Approximate values: calculated results with some random noise added.

System: the magnesium–fluorine complex (Mg$_{\mathrm{Zr}}$–F$_{\mathrm{O}}$) in baddeleyite (ZrO$_{2}$); functional: approximate DFT-HSE06; E$_{b}$ (energy released on pairing) for E$_{F}$ = E$_{v}$ + E$_{g}$/2: about 0.77 eV.
At the approximate PBE0 level, the E$_{b}$ (energy released on pairing) for Hf$_{\mathrm{Al}}^{+}$ + N$_{\mathrm{i}}^{+}$ -> (Hf$_{\mathrm{Al}}$-N$_{\mathrm{i}}$)$^{2+}$ for Hf on Al's site next to interstitial N in wurtzite AlN (P63mc) is -0.9 eV.
If you need the E$_{b}$ (energy released on pairing) for Nb$_{\mathrm{Zr}}^{0}$ + V$_{\mathrm{O}}^{+}$ -> (Nb$_{\mathrm{Zr}}$-V$_{\mathrm{O}}$)$^{+}$ for the vacancy–niobium complex (V$_{\mathrm{O}}$–Nb$_{\mathrm{Zr}}$) in monoclinic ZrO$_{2}$ (P2$_{1}$/c, monoclinic), approximate DFT-r2SCAN gives about 0.70 eV.
Property: E$_{b}$ (energy released on pairing) for n-type limit, E$_{F}$ = E$_{c}$; system: the vacancy–phosphorus complex (V$_{\mathrm{In}}$–P$_{\mathrm{In}}$) in cubic InP (F-43m, cubic) (remark: P_In–v_In can rearrange into a lower defect; v_In can rearrange into a lower defect); approximate DFT-HSE06 value: about 1.3 eV.
The approximate DFT-HSE06 result for the E$_{b}$ (energy released on pairing) for Be$_{\mathrm{Al}}^{0}$ + V$_{\mathrm{Al}}^{0}$ -> (Be$_{\mathrm{Al}}$-V$_{\mathrm{Al}}$)$^{0}$ of the vacancy–beryllium complex (V$_{\mathrm{Al}}$–Be$_{\mathrm{Al}}$) in 2H-AlN (remark: Be_Al–v_Al can rearrange into a lower defect; v_Al can rearrange into a lower defect) is 0.83 eV.
